Estimates, from a fitted model

Columns: ML-estimated electrical resistivity ρ [μΩ·cm]; ML-estimated Debye temperature [K]; ML-estimated total thermal conductivity [W/(cm K)]; ML-estimated formation enthalpy [eV/atom]
MgCo2As4 | 117, 341, 0.062, -0.35
EuMgCu | 32.8, 209, 0.242, -0.17
Tm2Cr3Si5 | 174, 455, 0.0406, -0.54
EuAlRh | 70, 228, 0.133, -0.78
PrRh4As12 | 362, 338, 0.0352, -0.55
Al3Cr3Ir7Pt9 | 37.5, 341, 0.225, -0.44
TaSiGe | 45.3, 471, 0.223, -0.37
Mn3Nb2S2 | 270, 376, 0.0453, -0.69